# Values estimated by a neural network for materials that may not exist (not simulated directly)

With ML-r2SCAN+rVV10, without spin-orbit coupling, over all directions, we obtain for Ba8AgP5 [R-3m, no. 166] an electron effective mass of 1.08 m0.